Q: What does ML-r²SCAN give for HfO2 covered by crystalline Tc, interfacial oxygen 4.5 nm⁻² (remark: a learned potential made the glass; this method failed a lab check)?
A: The effective workfunction Φ_eff is 4.61 eV.

Q: What does ML-r2SCAN with HSE06 band edges give for a Pb dopant on a Bi site in NaCaBiWO6 [Pna21] (remark: further charges may be stable)?
A: The charge-state transition level (+/0) referenced to the VBM is 1.27 eV.